Properties predicted by machine learning for materials that may not exist (not first-principles results)

PtSi in contact with InGaP2(110) | ML-r²SCAN | interface energy per unit area 0.7 J/m2
CoGa in contact with AlSb(110) | ML-r²SCAN | interface energy per unit area 0.7 J/m2
NbCrN in contact with ZnSe(001) | ML-r²SCAN | interface energy per unit area 0.0 J/m2
ScAu in contact with Ga2AsP(110) | ML-r²SCAN | interface energy per unit area 0.0 J/m2
Y3Si5 in contact with GaP(110) | ML-r²SCAN | interface energy per unit area -0.1 J/m2
TaV2 in contact with InGaP2(001) | ML-r²SCAN | interface energy per unit area -0.4 J/m2
HfN in contact with CdS(10-10) | ML-r²SCAN | interface energy per unit area 0.4 J/m2
La2Sn5 in contact with O-terminated diamond(001) | ML-r²SCAN | interface energy per unit area -3.6 J/m2
Mo2C in contact with Si(001) | ML-r²SCAN | interface energy per unit area 1.4 J/m2
YPt2 in contact with GaN(000-1) | ML-r²SCAN | interface energy per unit area 1.0 J/m2
ZrPt3 on InAlAs2(001) | ML-r²SCAN | interface energy per unit area 0.9 J/m2
ZrNi in contact with AlAs(110) | ML-r²SCAN | interface energy per unit area 0.3 J/m2
CuAl on c-BN(001) | ML-r²SCAN | interface energy per unit area 3.2 J/m2
CaSi in contact with AlSb(001) | ML-r²SCAN | interface energy per unit area -0.2 J/m2
Fe3Si in contact with InAlP2(001) | ML-r²SCAN | interface energy per unit area 1.7 J/m2
ScGa2 in contact with InAs(001) | ML-r²SCAN | interface energy per unit area 0.2 J/m2
Zr3Si2 in contact with GaAs(110) | ML-r²SCAN | interface energy per unit area 0.4 J/m2
Mg2La on 6H-SiC(000-1) | ML-r²SCAN | interface energy per unit area 1.1 J/m2
NbZn3 in contact with CdTe(001) | ML-r²SCAN | interface energy per unit area 0.9 J/m2
Ni3B on Si(001) | ML-r²SCAN | interface energy per unit area 0.1 J/m2
Pd3Sn in contact with diamond(110) | ML-r²SCAN | interface energy per unit area 4.8 J/m2
PdCu3 in contact with 3C-SiC(001) | ML-r²SCAN | interface energy per unit area 1.2 J/m2
Y3Au2 in contact with CdTe(110) | ML-r²SCAN | interface energy per unit area -0.9 J/m2
V3Pd in contact with GaN(0001) | ML-r²SCAN | interface energy per unit area 0.7 J/m2